ML-DD-r2SCANH with spin-orbit coupling predicts that monoclinic Cs5K6AlAgSb5 (P2_1/m, No. 11) has an estimated band gap of 1.9 eV.
ML-r2SCAN+rVV10 with HSE06 band edges gives ML BiOCl on a TiN(100) electrode (remark: this method failed a lab check) an electron barrier of -0.6 eV.
ML-r2SCAN+rVV10 with HSE06 band edges predicts that P4/nmm Ba2OTe(001) on F-43m BAs(110) has a valence offset (film less substrate) of 0.2 eV.
ML-r2SCAN gives HfRu on top of CdS(000-1) an interface energy of 0.3 J/m².
ML-r2SCAN+rVV10 gives a (10-10) slab of hexagonal LaIn2 intermetallic (P6_3/mmc, No. 194) a work function of 3.3 eV.
ML-r2SCAN+rVV10 predicts that AuAlTe2 (Pccm) has a hole mass of 0.5 m_e.
ML-r2SCAN predicts that Mo2InSi2 (Pnnm) has a formation energy of -0.2 eV per atom.
ML-r2SCAN+rVV10 gives the tetragonal ZnP2(001)/orthorhombic Bi2TeO6(010) interface (remark: this method failed a lab check) a work of separation of 1.4 J/m².
ML-r2SCAN+rVV10 with HSE06 band edges predicts that the rock salt-type LiCl(110)/Ir(111) interface has an electron barrier of 4.4 eV.
ML-r2SCAN, quasi-harmonic to first order gives tetragonal ZnGe2O3 (I-4m2, No. 119) a mean linear thermal expansion at 300 K by r2SCAN of 7 10⁻⁶/K.
ML-r2SCAN gives rhombohedral Pr2CF (R-3m, No. 166) a formation energy of -1.6 eV per atom.
ML-r2SCAN gives an amorphous SiO2–HfO2 dielectric stack incorporating a layer of Bi–Sn–O with cation fractions of 75% Bi and 25% Sn (remark: a learned potential made the glass; this method failed a lab check; the HfO2 is largely crystalline) a threshold shift of -0.54 V.
ML-r2SCAN predicts that tetragonal Cu5Pt6Al intermetallic (P4/mmm, No. 123) has a formation energy of -0.4 eV per atom.
ML-r2SCAN gives rhombohedral Zr5Hf4N (zirconium hafnium nitride) (R-3m, No. 166) a phonon-limited resistivity at 300 K of 95 μΩ cm.
ML-r2SCAN gives cubic Sr6ZrTe8 (strontium zirconium telluride) (Fm-3m, No. 225) a mean lattice thermal conductivity with one isotope of each element at 300 K by the Boltzmann equation in r2SCAN of 2.3 W/(m K).
ML-r2SCAN with HSE06 band edges gives Li_Zn in orthorhombic zinc diselenite (Pbcn, No. 60) (remark: further charges may be stable) a transition level above valence band (+1/0) of 0.3 eV.
ML-r2SCAN predicts that monoclinic K5AlW6O22 (potassium aluminum tungsten oxide) (C2, No. 5) (for T = 300 K) has an isotopically pure lattice thermal conductivity of 0.7 W/(m K).
ML-r2SCAN+rVV10 with HSE06 band edges gives cubic CdSe(110) covered by cubic Pd(100) (remark: this method failed a lab check) an electron barrier of -0.1 eV.
ML-r2SCAN gives tetragonal Ca2Ag2Zn intermetallic (P4/mbm, No. 127) an estimated band gap of 0.0 eV.
ML-r2SCAN gives orthorhombic Ca2Ta7WC9 (calcium tantalum tungsten carbide) (Fmmm, No. 69) a shear modulus of 163 GPa.
ML-PBEsol+U gives cubic FeB2O4 (Fd-3m, No. 227) a static dielectric constant of 10.
an ML model of a dielectric-dependent hybrid with spin–orbit coupling predicts that the LaScO3–CaSnO3 heterointerface (substrate: GdScO3(001)) (remark: this method failed a lab check) has an electron barrier from the first layer into the second of -2.2 eV.
ML-r2SCAN predicts that a (10-10) slab of hexagonal BiTeF (P6_3/mmc, No. 194) has a surface energy of 0.2 J/m².
ML-r2SCAN+rVV10 gives the cubic ZrW2(110)/orthorhombic Pb3O4(100) interface (remark: this method failed a lab check) a work of separation of 4.5 J/m².